All results below come from a machine-learned surrogate that estimates what the named method would give; none is a calculation or measurement. Some random noise has been added.

[ML-HSE06] The neutral-pair binding energy (positive when the pair is more stable than its separate neutral parts) for the nearest-neighbour pair of Br occupying one F site and C substituting for F in CaF2 (Fm-3m) is 0.7 eV.
Result for corundum-type Al2O3(0001) covered first with a sheet density of 7.2e14 Ti atoms per cm² and then with Al(001) (remark: not checked against measurements), ML-r2SCAN level, work of separation: 1.6 J/m².
Note on the Rh(001)/tetragonal zirconia-type HfO2(001) junction incorporating S impurities at 1.1e15 cm⁻² (remark: not checked against measurements): work of adhesion (energy per area to part the interface into relaxed surfaces, leaving the impurity where the energy is lower) with ML-r2SCAN is about 0.1 J/m2.
The predicted relaxed separation work (lower of the values for leaving the impurity on the film or on the substrate) for Os(0001) in contact with caesium chloride-type RuSi(110) across an interface containing 4.8e14 atoms/cm² of S (remark: this method has passed no lab check, and failed one on pairs that react), using ML-r2SCAN+rVV10, is 1.16 J/m².
Applied to the Au(111)-on-TaSi2(11-21) (C40 structure) interface carrying H at a dose of 1.3e15 cm^-2 (remark: this method has passed no lab check, and failed one on pairs that react), ML-r2SCAN+rVV10 gives the relaxed separation work as 1.2 J/m².
Result for Ga on a host lattice site in the interfacial region of WB2 (relaxed from COD 1510852)/Si(111) (remark: an idealized interface), ML-r2SCAN level, segregation energy (dopant energy at the best interface site minus that inside the semiconductor): -1.0 eV.
Within ML-HSE06, the defect binding energy (pair and separate parts all uncharged, positive means bound) for a single Ba atom replacing Ge next to Hf at a site normally held by Ge in SiGe comes to about 0.9 eV.
We report the ML-r2SCAN bulk-to-interface transfer energy (dopant energy at the best interface site minus that in the semiconductor) for Sn substituting for Si at the buried interface of amorphous Zr0.6Tm0.4O1.54N0.17-covered Si(001) (remark: an idealized interface; a learned potential made the glass) as about -0.73 eV.
Note on Br substituting for N adjacent to a single vanadium atom replacing Si in Si3N4 (remark: all defects neutral): pairwise binding energy with ML-HSE06 is 1.9 eV.
The ML-r2SCAN+rVV10 value of the relaxed separation energy per unit area for Sn(100) on rock salt-type ZrN(001) with Cl impurities at 1.9e14 cm⁻² trapped beneath the film (remark: this method has passed no lab check, and failed one on pairs that react) is 0.74 J/m².
If you need the neutral-interstitial binding energy for the defect in Ge made by adding one Au atom in an interstitial position to a monovacancy with one B substituted in its first shell, ML-HSE06 gives 4.7 eV.
The ML-r2SCAN result for the segregation energy (best interface site versus semiconductor bulk, negative values favour pile-up) of ZrSi2 on Si(110) with substitutional C at the interface (remark: an idealized interface) is about -0.6 eV.
ML-HSE06 defect-pair binding energy (all species neutral, positive for attraction) for the 1NN complex of the P-on-Ge substitution with Hf at an interstitial site in Ge (Fd-3m): 0.9 eV.
Using ML-HSE06, we find that the binding energy (energy released when two neutral defects form a neutral pair) for Nb on the Sn sublattice adjacent to an extra Cu atom between lattice sites in rutile SnO2 is 0.0 eV.
